Neural-network predictions for real and hypothetical materials (not calculations):

ML-r²SCAN predicts that MoCu3Ga4O12 (space group No. 11) has a Debye temp. of 500 K.
ML-r²SCAN gives Pt30Fe6In3Nb5 (space group No. 123) a Debye temp. of 309 K.
ML-r²SCAN predicts that V8Ta5BaO26 (space group No. 28) has a Debye temp. of 533 K.
ML-r²SCAN gives InCoLaSi (space group No. 8) a Debye temp. of 296 K.
ML-r²SCAN gives AuIrCa4 (space group No. 15) a Debye temp. of 179 K.
ML-r²SCAN gives Zn4TeS3 (space group P-43m) a Debye temp. of 312 K.
ML-r²SCAN predicts that AlPd3Mg3 (space group No. 187) has a Debye temp. of 300 K.
ML-r²SCAN gives Tm3Ti2Ni3Pt4 (space group R-3m) a Debye temp. of 271 K.